KICl2 [R-3m] / ML-r2SCAN+rVV10 / hole mass (in the ab plane): 2.40 m_e
SnGa3Na3O8 [R-3m, #166] / ML-DFT-r2SCAN / hole mass (in the ab plane): 2.53 m_e
FeZnSe2 [R3m, #160] / ML-DFT-r2SCAN / hole mass (in the ab plane): 2.64 m_e
Cu3Ag4PtF14 [P42/mcm] / ML-DFT-r2SCAN / hole mass (in the ab plane): 9.3 m_e